Surrogate-model predictions

1. cubic NbC(100)/cubic PrMg2(100): ML-r²SCAN+rVV10 ideal work of separation 2.2 J m⁻²
2. P-6m2 MoC(10-10) on I4/mmm Pa(110): ML-r²SCAN+rVV10 ideal work of separation 5.3 J m⁻²
3. cubic CuS2(110)/cubic Cu3TaSe4(110): ML-r²SCAN+rVV10 (remark: this method failed a lab check: work of separation) ideal work of separation 0.9 J m⁻²
4. tetragonal Ti5Se4(110)/monoclinic CaAl4O7(100): ML-r²SCAN+rVV10 (remark: this method failed a lab check: work of separation) ideal work of separation 0.7 J m⁻²